Properties predicted by machine learning for materials that may not exist (not simulated directly)

- VSc₅Pt₆ (No. 65): ML-r²SCAN spin polarization at EF 13 %